Learned estimates of DFT results for possibly hypothetical materials (not calculations):

According to ML-DFT (r2SCAN), Ba$_{2}$AgAl$_{3}$ in Fmmm has a shear modulus of 15.8 GPa.